| Formula | Method | Density [g/cm3] |
|---|---|---|
| amorphous As30Sb8Te62 | an ML model of a learned potential | 5.63 |
| amorphous S64Sc24Y12 oxide | an ML model of a learned potential | 3.23 |
| non-crystalline silicon magnesium oxynitride (Si0.75Mg0.25O1.407N0.229) | an ML model of a learned potential | 2.51 |
| non-crystalline S0.48Se0.31Ge0.12Ga0.09 | an ML model of a learned potential | 3.15 |
| non-crystalline Sb0.42S0.4Ge0.18 | an ML model of a learned potential | 4.51 |
| amorphous Ge9Si10Te59Se22 | an ML model of a learned potential | 4.78 |
| non-crystalline Se0.7Te0.17Ge0.08Si0.05 | an ML model of a learned potential | 4.26 |
| non-crystalline Si0.69La0.29Y0.02Ox | an ML model of a learned potential | 3.55 |
| non-crystalline Se0.41As0.38Te0.13Ga0.08 | an ML model of a learned potential | 4.61 |
| non-crystalline silicon titanium oxide (Ti/(Si+Ti) = 0.02) | an ML model of a learned potential | 2.16 |
| non-crystalline silicon aluminum strontium oxynitride (Si0.51Al0.38Sr0.11O1.48N0.146) | an ML model of a learned potential | 2.79 |
| non-crystalline Si0.85Ta0.09Y0.06Ox | an ML model of a learned potential | 2.78 |